Surrogate-model predictions

Task: estimate the ML-r2SCAN+rVV10 result for CaO2H2 (0001) with a PbS (100) overlayer.
Answer: separation work 0.33 J m⁻²

Task: estimate the ML-r2SCAN+rVV10 result for YSe (100) with an Ir (111) overlayer.
Answer: separation work 3 J m⁻²

Task: estimate the ML-r2SCAN+rVV10 result for NbSe2 (0001) with an In (110) overlayer.
Answer: separation work 0.81 J m⁻²

Q: What does ML-r2SCAN+rVV10 give for NdN (100) with a Nb (110) overlayer (remark: this method failed a lab check: work of separation)?
A: The separation work is 2.34 J m⁻².

Q: What does ML-r2SCAN+rVV10 give for Li3N (11-20) with a LiBr (100) overlayer?
A: The separation work is 0.76 J m⁻².

Q: What does ML-r2SCAN+rVV10 give for MgAl2O4 (100) with a TiN (100) overlayer (remark: this method failed a lab check: work of separation)?
A: The separation work is 1.89 J m⁻².

Task: estimate the ML-r2SCAN+rVV10 result for Cr (111) with a Ni2Ge (101) overlayer.
Answer: separation work 4.27 J m⁻²

Q: What does ML-r2SCAN+rVV10 give for W2C (010) with a Tc (10-10) overlayer?
A: The separation work is 5.45 J m⁻².

Task: estimate the ML-r2SCAN+rVV10 result for PbZrO3 (001) with a Ba2ZnN2 (001) overlayer.
Answer: separation work 2.91 J m⁻²

Task: estimate the ML-r2SCAN+rVV10 result for orthorhombic perovskite-type NaTaO3 (120) with a CuPd (110) overlayer (remark: this method failed a lab check: a work of adhesion's change between two substrates).
Answer: ideal work of separation (W_sep) 0.78 J m⁻²

Task: estimate the ML-r2SCAN+rVV10 result for MgH2 (100) with a Li (100) overlayer (remark: this method failed a lab check: work of separation).
Answer: separation work 0.6 J m⁻²

Q: What does ML-r2SCAN+rVV10 give for CoPt (001) with an Ac (100) overlayer?
A: The separation work is 3.15 J m⁻².